Estimates, from a fitted model

For each compound: ML-estimated bandgap [eV]; ML-estimated melting temperature [kelvin]; ML-estimated enthalpy of formation ΔH_f [eV atom⁻¹]
BaIn2Sn4Ir4 = 0.17 1600 -0.47
Ni3Te0.25Se0.75O6 = 2.88 1600 -1.21
CoI3O9 = 3.08 740 -0.49
TbCdAsO (P4/nmm) = 1.64 1800 -1.93
In2Fe0.75Pt0.25S4 = 1.12 1300 -0.67
AsLaOS2 = 2.22 1200 -1.85
Al0.7Ga0.3Sb = 1.33 1100 -0.25
Mg0.44Ni0.56O = 4.15 2400 -2.07
GaKSe8Sn3 = 1.81 940 -0.63
CuGa0.32In0.68Se2 = 1.16 1200 -0.54
BiSrKSe3 = 1.25 1200 -1.26
Ca10Ge16Al6O51 = 5.46 1700 -2.65
Sr1.99Ca0.01NiWO6 = 3.18 2200 -2.62
Li2Ge0.4Te0.6O3 = 4.37 1100 -1.95
Bi0.55Cs2F6LiSb0.45 = 4.76 870 -2.77
Ge0.2Sn0.8S = 1.28 950 -0.49